# Machine-learning estimates for materials that may not exist

aluminum scandium vanadium oxide (AlScV<sub>2</sub>O<sub>8</sub>) (C2/m) by ML-r²SCAN+U, with HSE06's ε∞ -> static dielectric constant κ 12
1L-MoS<sub>2</sub> supported on Pt(100) by ML-r²SCAN+rVV10 with HSE06 band edges (remark: this method failed a lab check) -> Φ<sub>Bn</sub> 0.9 eV
N10 O1 Zr10(010) slab (P1) by ML-DFT (r2SCAN) -> surface energy 1.6 J/m^2
amorphous TiSrTaSiO<sub>x</sub> (Ti:Sr:Ta:Si = 40:33:18:9) by ML-DFT (r2SCAN) (remark: a learned potential made the glass) -> energy of formation per atom -3.1 eV atom⁻¹
Mg15SbSi16O48 (Cm) by ML-DFT (r2SCAN) -> predicted band gap 1.3 eV
Rb2HgSnS4 (I-42m) by ML-r²SCAN+rVV10 -> formation energy per atom -0.9 eV atom⁻¹
As1 Bi4 P3 (Amm2) by ML-hybrid DFT (HSE06) (remark: without LO-TO splitting) -> highest-frequency Γ mode without LO–TO splitting 291 cm⁻¹
FrMnF3 (Pm-3m) by ML-r²SCAN+U -> rigidity modulus 33 GPa